Surrogate-model predictions

carbon (C) in Fd-3m, no. 227, Ti interstitial migration, diamond-cubic, +2 charge state
functional: surrogate r2SCAN
migration barrier: 2.38 eV

In2O3 in Ia-3, W migration by the vacancy mechanism, bixbyite, on In's site, paired with a vacancy of In, charge -2
functional: surrogate r2SCAN
migration barrier: 3.12 eV

yttrium oxide fluoride (YOF) in R-3m, no. 166, V_{Y}-mediated Nb_{Y} diffusion, rhombohedral, -1 charge state
functional: ML-estimated r2SCAN
migration barrier: 3.44 eV

aluminium oxide (Al2O3) in R-3c, no. 167, C interstitial migration, corundum, neutral
functional: surrogate HSE06
migration barrier: 2.7 eV